Estimated by a model fitted to DFT

Compound	Functional	Remark	Ideal work of separation [J/m2]
BaZrO<sub>3</sub>(110) with a cubic CdSe(110) overlayer	estimated r²SCAN+rVV10	-	1
Be<sub>2</sub>C(111) with a NdMg<sub>2</sub>(111) overlayer	estimated r²SCAN+rVV10	this method failed a lab check: work of separation	1.3
KLaS<sub>2</sub>(10-14) with a cubic CdS(110) overlayer	estimated r²SCAN+rVV10	-	0.7
LiZnN(110) with a RhSi(110) overlayer	estimated r²SCAN+rVV10	this method failed a lab check: work of separation	2.6
ZrSi<sub>2</sub>(001) with a Nb<sub>3</sub>Au(100) overlayer	estimated r²SCAN+rVV10	-	3.3
YPtSb(110) with a Ru(10-11) overlayer	estimated r²SCAN+rVV10	this method failed a lab check: work of separation	3.1
GaAs(100) with a VIr<sub>3</sub>(100) overlayer	estimated r²SCAN+rVV10	this method failed a lab check: work of separation	3.7
TiSe(10-10) with a ThIr<sub>5</sub>(10-10) overlayer	estimated r²SCAN+rVV10	-	3